Estimates, from a fitted model

# ML-estimated Vickers hardness [HV]; ML-estimated bulk modulus [gigapascals]; ML-estimated formation enthalpy [eV/atom]; ML-estimated elastic modulus [GPa]; ML-estimated volume per atom [Å³]
Ba3Ga2Ge6O18 is 648 90 -2.35 109 14.38
As2GeMg is 565 63 -0.34 71 24.3
Nb2SnO7 is 882 148 -2.55 188 12.41
NdGe2Pt is 392 114 -0.93 122 19.95
K2MnO2 is 200 43.9 -1.72 48.7 18.06
NaV0.94Pt0.06O3 is 256 38.0 -2.32 49.8 13.94
SSb2Zr4 is 583 116 -1.14 137 21.0
HfNbTaTiZrN5 is 1920 282 -1.64 418 10.99
C2Nd2O7 is 428 98 -2.78 109 12.26
C5HfLiNbTaV is 2199 229 -0.64 381 10.87
Ti0.004Fe0.4Cr0.196Ni0.4 is 197 165 -0.05 197 11.84
C5NbTaTiVZr is 3083 261 -0.80 463 11.02
LaO6Tl9 is 154 29.4 -1.08 33.2 21.8
V2.19Ta0.1Cr0.3Ti0.41O5 is 1187 177 -2.69 198 10.51
AlCr2B is 957 176 -0.30 306 10.91
TiBe11.8Ni0.2 is 1335 124 -0.18 286 8.79
AuHfZr is 318 135 -0.47 154 20.4
SmTbDyY0.25Gd0.75ErNi5 is 314 74 -0.38 79 20.3
BRe is 2426 406 -0.33 564 10.06
Li4O60 is 150 12.2 -0.11 22.7 12.96
Ni0.4P0.016Co0.384Cr0.2 is 203 190 -0.04 245 11.17
Nb0.9Rh0.1 is 414 194 -0.12 145 17.50
AuGe7Si8 is 705 85 0.00 123 19.70
Ce2Ge4Rh3 is 565 117 -0.92 148 18.43